Approximate values from a learned model for materials that may not exist (not simulated directly):

With ML-r²SCAN+rVV10, we obtain for rhombohedral CdIn4Sb4Te (space group R3m) an imaginary part of the interband dielectric function at 2 eV of 11.3. With ML-DFT-r2SCAN, we obtain for tetragonal Ga5NiRh4 (space group P4/mmm) an ε2 at 633 nm of 14.5.